# Output of a DFT surrogate for possibly hypothetical materials (not simulated directly)

Task: estimate the ML-r²SCAN result for La1 Mg5 Y4 (P4/mmm).
Answer: real part ε_1 of the complex permittivity for 633 nm light -3.5

Task: estimate the ML-r²SCAN result for Be7 Mo14 N29 Nb1 (P3m1).
Answer: real part ε_1 of the complex permittivity for 633 nm light 12.1